# Neural-network predictions for known or invented materials (not first-principles results)

When a NaTa0.5Sb0.5O3/SrHfO3 heterostructure, pseudomorphic on PrScO3(001) is calculated with an ML model of a dielectric-dependent hybrid+SOC (remark: this method failed a lab check), the valence band lineup (NaTa0.5Sb0.5O3 measured from SrHfO3) is 0.03 eV.

We ran ML-r²SCAN on Au2 N3 Sn1 Ta3 Zr9 (P4/mmm, #123) and found that its ΔE_f is -0.87 eV per atom.

We ran ML-r²SCAN on Sn–Zn–Ga–O glass (17.4 at.% Sn, 15.4 at.% Zn, 6.7 at.% Ga and 60.4 at.% O) (remark: a learned potential made the glass) and found that its static relative permittivity is 14.1.

When Co1 Ge1 Mo1 Se6 (P1, #1) is calculated with ML-r²SCAN+rVV10, the ΔE_f is -0.37 eV per atom.

We ran ML-r²SCAN on Ge1 Mo1 Tc2 (Fm-3m, #225) and found that its shear modulus is 99 GPa.

We ran ML-r²SCAN+U+rVV10 on Rb4Mo2I5Br5ClF (C2/m) and found that its effective mass of electrons is 4.4 m_0.

We ran ML-DD-RSH-CAM with spin-orbit coupling on Cd8 Mg4 O15 Se1 Zn4 (P-1, #2) and found that its estimated electronic band gap is 2.52 eV.

When amorphous Sn33In31Al18W18 oxide is calculated with ML-r²SCAN+rVV10 (remark: a learned potential made the glass), the ρ is 6.29 g cm⁻³.

We ran ML-rev-vdW-DF2 on Ni1 Ru1 Sn2 Ta2 (I-42d, #122) and found that its estimated electronic band gap is 0.46 eV.

When Hf(0001) on SnO2(100) is calculated with ML-r²SCAN+rVV10 (remark: this method failed a lab check), the work of separation (WoS) is 5.05 J m⁻².

We ran ML-r²SCAN on Y3Au2Al7 (Cmmm) and found that its estimated electronic band gap is 0.00 eV.

When Rh1 Sn1 V1 (F-43m, #216) is calculated with ML-r²SCAN+rVV10, the estimated electronic band gap is 0.54 eV.

When monolayer MoSSe (S side down) in contact with CoSi2(110) is calculated with ML-r²SCAN+rVV10 with HSE06 band edges (remark: this method failed a lab check), the n-type barrier height is 0.50 eV.

When the (010) surface of Mg2GeO4 (Imma) (from the bulk band edges) is calculated with ML-r²SCAN, the valence band maximum below the vacuum level is 6.36 eV.

We ran an ML model of the study of adsorption in HSE06 (starting from r²SCAN's structures) on the (211) face of Ge2 Hf2 Y1 (P4/mbm, #127) and found that its HSE06-calculated hydrogen adsorption energy ΔE_H is -1.34 eV.

We ran ML-HSE06+SOC on In0.4375Ga0.5625As0.9375Sb0.0625/InAs on InP0.9375Sb0.0625(110) (remark: this method failed a lab check) and found that its valence band lineup (In0.4375Ga0.5625As0.9375Sb0.0625 measured from InAs) is -0.05 eV.